Within ML-DFT (r2SCAN), BiCa<sub>2</sub>Cu<sub>9</sub> (space group R-3m, #166) is found to have a lowest plasma frequency of 3.45 eV.